We used a machine-learned model to estimate what the named method would give for every value below; these are not calculations or measurements. Some random noise has been added.

For the interfacial segregation energy for the Hf3Rh5/Ge(001) heterointerface hosting N at an interstitial site (remark: an idealized interface), the surrogate r2SCAN value is -3.00 eV.
Turning to substitutional S on the Si site at the buried interface of Sb-covered Si(110) (remark: an idealized interface), the surrogate r2SCAN minimum segregation energy (interface minus semiconductor interior, at the most favourable site) amounts to -1.64 eV.
The predicted segregation energy (dopant energy at the best interface site minus that inside the semiconductor) for a single Pd interstitial at the NiAs2 (relaxed from COD 9012572)/Si(001) interface (remark: an idealized interface), using surrogate r2SCAN, is about -1.4 eV.
Density functional theory with surrogate r2SCAN puts the segregation energy (energy change on moving the dopant from inside the semiconductor to its most stable interface site) for Cl at an interstitial site located at the Si(110)/NbGe2 boundary (remark: an idealized interface) at -3.5 eV.
In surrogate r2SCAN, the interfacial segregation energy (energy at the preferred interface site, taking the semiconductor interior as zero) associated with substitutional Se at the Si(111) face beneath a layer of WC (WC type) (remark: an idealized interface) is about -2.4 eV.
Going by surrogate r2SCAN, the segregation energy (dopant energy at the best interface site minus that inside the semiconductor) for the H interstitial at the interface of Cd (hcp) on Si(001) (remark: an idealized interface) should be -1.25 eV.
The short answer is that the surrogate r2SCAN interfacial segregation energy for Sb substituting for Si at the buried interface of Ti3Au-covered Si(001) (remark: an idealized interface) is about -0.94 eV.
Our surrogate r2SCAN estimate of the segregation energy (final minus initial energy as the dopant leaves the semiconductor interior for the best interface site) for Mo8P5 (relaxed from COD 1527600) on Ge(001) with a substitutional As atom at the interface (remark: an idealized interface) is about -1.0 eV.
In the case of an extra Cl atom between lattice sites in the interfacial region of NbPd3 (relaxed from COD 1538101)/Ge(001) (remark: an idealized interface), the dopant segregation energy (positive if the dopant prefers the semiconductor interior to every interface site) from surrogate r2SCAN is -2.5 eV.
Property: segregation energy (minimum dopant energy over interface sites minus its energy within the semiconductor); system: interstitial Fe at the interface between amorphous Ta0.9Nb0.1O2.5 and Si(001) (remark: an idealized interface; a learned potential made the glass); surrogate r2SCAN value: 0.0 eV.
If surrogate r2SCAN is used for the O interstitial at the interface that Si(110) forms with Sr (remark: an idealized interface), the resulting interfacial segregation energy is about -3.0 eV.
Surrogate r2SCAN solute segregation energy (energy with the dopant at its preferred interface site less that with it in the semiconductor) for F at an interstitial site in the interfacial region of amorphous Y2Zr2O7/Si3Ge(001) (remark: an idealized interface; a learned potential made the glass): about -2.1 eV.
Next is an extra Na atom between lattice sites where amorphous Ho2Si2O7 meets Si(001) (remark: an idealized interface; a learned potential made the glass), where surrogate r2SCAN puts the segregation energy (minimum dopant energy over interface sites minus its energy within the semiconductor) at about -4.67 eV.
The surrogate r2SCAN dopant segregation energy for Sn occupying one Si site placed at the ScPt3 (relaxed from COD 1523300)-on-Si(001) interface (remark: an idealized interface) is about -0.7 eV.
The short answer is that the surrogate r2SCAN segregation energy (energy change on moving the dopant from inside the semiconductor to its most stable interface site) for Sn substituting for Si at the interface between ZrNi3 (relaxed from COD 1523228) and Si(001) (remark: an idealized interface) is -0.5 eV.
With the surrogate r2SCAN functional, the bulk-to-interface transfer energy (dopant energy at the best interface site minus that in the semiconductor) for an interstitial Au atom at the Sn/Si(110) interface (remark: an idealized interface) works out to -2.9 eV.
